Surrogate-model predictions

I4/mcm CuAl2(211) on Pnma BaCu2S2(001) by ML-r2SCAN+rVV10 (remark: this method failed a lab check: work of separation) → work of separation per unit area 2.15 J/m²
thortveitite-type In2Si2O7 (110) with a WC-type MoP (10-10) overlayer by ML-r2SCAN+rVV10 (remark: this method failed a lab check: work of separation) → work of separation per unit area 0.85 J/m²
trigonal Ag2BaS2 (10-11) with a hexagonal Ru (10-10) overlayer by ML-r2SCAN+rVV10 (remark: this method failed a lab check: work of separation) → work of separation per unit area 1.92 J/m²
cubic LuMg (111) with a bcc W (100) overlayer by ML-r2SCAN+rVV10 → work of separation per unit area 3.92 J/m²